formula; symmetry; system; theory; surface energy γ [J/m2]
YAsSe3; R3m, No. 160; (11-20) face; ML-r2SCAN+D4; 0.54